Approximate values: calculated results with some random noise added.

Note that the approximate r2SCAN meta-GGA binding energy (positive if they attract) (Mg_B(-1) + Mg_B(-1) → Mg_B–Mg_B(-2)) for a defect pair of Mg at the B position and Mg at the B position (MgB–MgB) in h-BN (No. 194) (remark: Mg_B–Mg_B can rearrange into a lower defect) is 0.57 eV.
Property: binding energy (positive if they attract) (Al_Zr(-1) + C_O(+1) → Al_Zr–C_O(0)); system: a defect pair of C at the O position and Al at the Zr position (CO–AlZr) in ordered Hf0.5Zr0.5O2 (No. 7, ordered arrangement of the alloy atoms); approximate HSE06 hybrid DFT value: about 1.03 eV.
Approximate HSE06 hybrid DFT binding energy (positive if they attract) (Fermi level at the host's own trapped hole's level) for a defect pair of N at the O position and Al at the Hf position (NO–AlHf) in monoclinic HfO2 (remark: Al_Hf–N_O(+4) has rearranged away from the named sites; the host may rearrange around Al_Hf(+1); the host may rearrange around N_O(+6); N_O(+6) may not be converged): about 2.37 eV.
The table lists the approximate PBE0 binding energy (positive if they attract) (C_B(0) + Si_B(-1) → C_B–Si_B(-1)) for C on B's site next to Si on B's site in h-BN (P63/mmc) as about 0.6 eV.
What does approximate HSE06 hybrid DFT give for the binding energy (positive if they attract) (As_C(+1) + Sn_C(0) → As_C–Sn_C(+1)) of a defect pair of a substitutional Sn dopant and a substitutional As dopant (SnC–AsC) in C (No. 227) (remark: As_C–Sn_C(+1) may not be converged)? -2.56 eV.
At the approximate PBE0 level, the binding energy (positive if they attract) (F_O(-1) + W_Hf(-4) → F_O–W_Hf(-5)) for F on O's site next to W on Hf's site in HfZrO4 (Pc, an ordered alloy) (remark: some electrons of F_O–W_Hf(-5) may be the host's own; F_O–W_Hf(-5) may not be converged; some electrons of W_Hf(-4) may be the host's own) is 0.63 eV.
When a defect pair of Sc at the Hf position and N at the O position (ScHf–NO) in monoclinic HfO2 (No. 14) is treated with approximate r2SCAN meta-GGA, the binding energy (positive if they attract) (N_O(-1) + Sc_Hf(-1) → N_O–Sc_Hf(-2)) is about -0.69 eV.
In this work, the binding energy (positive if they attract) (Mg_Sc(+1) + Si_Sc(+1) → Mg_Sc–Si_Sc(+2)) for Mg on Sc's site next to Si on Sc's site in cubic Sc2O3 (Ia-3) (remark: the host may rearrange around Mg_Sc(+1)) at the approximate PBE0 level is about 0.64 eV.
Approximate HSE06 hybrid DFT binding energy (positive if they attract) (Fermi level at mid-gap) for a defect pair of N at an interstitial site and S at the C position (N_i–S_C) in 4H-SiC (No. 186) (remark: N_i can rearrange into a lower defect): about 0.7 eV.
If you need the binding energy (positive if they attract) (Fermi level at the conduction band's bottom) for a defect pair of F at an interstitial site and F at the O position (F_i–F_O) in InGaZnO4 (indium gallium zinc oxide) (No. 10, ordered arrangement of the alloy atoms) (remark: F_i can rearrange into a lower defect), approximate HSE06 hybrid DFT gives about 0.90 eV.
